Estimates from a network trained on simulations for possibly hypothetical materials:

Calculations on triclinic BaTa8N16 (space group P-1, triclinic) with ML-r²SCAN+U yield an elastic constant (C11) of 257 GPa.

Calculations on orthorhombic YU6Fe6Co10Ni8 (space group Immm, orthorhombic) with ML-r²SCAN yield a vibrational free energy (50 K) of 29.6 meV/atom.